Machine-learning estimates, not calculations

Q: What does surrogate HSE06 give for one Zr atom in place of a host Hf atom paired with the B_Hf substitutional defect at nearest-neighbour distance in monoclinic HfO2 (remark: shallow levels aren't counted)?
A: The transition level above valence band (0/-1) is 0.97 eV.